At the ML-GGA-PBEsol level, CrV₂Si (space group #131) shows a modulus of rigidity of 135 GPa. According to ML-r²SCAN, the (105) surface of NaZr4N5 (space group Immm) has an electron work function of 2.10 eV. At the ML-HSE level, LaDy3S6 (space group P21/m) shows an electronic part of the relative permittivity (εel) of 5.99. At the ML-r2SCAN with HSE06 band edges level, Si_Hg in Hg₂SiSeS₂ (space group #44) (remark: further charges may be stable) shows a (+1/0) charge transition level above the VBM of 1.10 eV. According to ML-HSE, LuB₃O₆ (space group #9) has a predicted band gap Eg of 7.09 eV. According to ML-HSE, ScSbO₄ (space group #13) has a static dielectric constant ε0 of 13.8. According to ML-r²SCAN, a TaIr contact to AlGaN₂ (0001) has an interfacial energy γ of 1.55 J m-2. At the ML-r²SCAN level, InAgLa₂S₅ (space group #36) shows an effective mass of holes of 1.26 mₑ. According to ML-r2SCAN+rVV10, melt-quenched amorphous 97.4SiO₂-2.6Nb₂O₅ (mol%) (remark: a learned potential made the glass) has a dens. of 2.31 g/cm³. At the ML-r²SCAN level, In₂AgDy (space group #139) shows a plasma frequency ωp of 4.82 eV. At the ML-r²SCAN level, Ga₃Zr₄Y₂N₃ (space group #15) shows a ΔEf of -1.29 eV atom⁻¹. At the ML model of a learned potential level, amorphous Al63Si37 oxide shows a dens. of 2.62 g/cm³. According to ML-r²SCAN, Sn₁₂Ce₄Li (space group #217) has a B0 of 53 GPa. According to an ML model of a dielectric-dependent hybrid+SOC, KNb0.75Sb0.25O3/PbTiO3 on SrTi0.75Ge0.25O3(001) (remark: this method failed a lab check) has a barrier height for electrons going from the first layer to the second layer of 0.51 eV. At the ML-r2SCAN+rVV10 with HSE06 band edges level, Te on Sb's site in KSb (space group P21/c) (remark: further charges may be stable) shows a (+1/0) charge transition level above the VBM of 0.61 eV. At the ML-r²SCAN level, Mo₇GaNb₃Sc₁₄O₅₁ (space group #5) (remark: without LO-TO splitting) shows a highest-frequency Γ mode without LO–TO splitting of 880 cm^-1.